ML estimates for possibly hypothetical materials:

Q: What does ML-r²SCAN give for intermetallic Sr$_5$Al$_{12}$Zn$_{30}$ (space group #2)?
A: The modulus of elasticity in tension is 110 GPa.

Q: What does ML-r²SCAN give for Cs$_2$Be$_{12}$SiC$_4$N$_{14}$ (space group #33)?
A: The modulus of elasticity in tension is 190 GPa.

Q: What does ML-r²SCAN give for AgRuTe4 (space group P2/m)?
A: The modulus of elasticity in tension is 69 GPa.

Q: What does ML-r²SCAN give for the indium tin sulfide InSn$_4$S$_8$ (space group #166)?
A: The modulus of elasticity in tension is 62 GPa.

Q: What does ML-r²SCAN give for HgAsOS (space group #4)?
A: The modulus of elasticity in tension is 22.9 GPa.

Task: estimate the ML-r²SCAN result for intermetallic La$_2$ScIn$_3$ (space group #123).
Answer: modulus of elasticity in tension 66 GPa

Q: What does ML-r2SCAN+rVV10 give for Zn$_3$Te$_2$Se (space group #42)?
A: The modulus of elasticity in tension is 68 GPa.

Task: estimate the ML-r²SCAN result for Sr$_{16}$Zr$_8$Ge$_7$PbO$_{48}$ (space group #87).
Answer: modulus of elasticity in tension 236 GPa

Task: estimate the ML-r²SCAN result for intermetallic VRh$_3$Ga$_2$ (space group #123).
Answer: modulus of elasticity in tension 253 GPa

Q: What does ML-r²SCAN give for the zirconium tantalum nitride ZrTa$_2$N$_3$ (space group #21)?
A: The modulus of elasticity in tension is 445 GPa.

Task: estimate the ML-r²SCAN result for NaMg$_4$Al$_2$Ga$_2$P$_7$ (space group #31).
Answer: modulus of elasticity in tension 87 GPa

Task: estimate the ML-r2SCAN+rVV10 result for the cadmium titanium nitride CdTiN$_2$ (space group #174).
Answer: modulus of elasticity in tension 119 GPa